Machine-learning estimates, not calculations

We ran ML-HSE06 on the B_Hf-Mg_Hf complex in monoclinic HfO2 [P21/c] (remark: shallow levels aren't counted) and found that its ε(-3/-4) above the valence band maximum is 5.64 eV.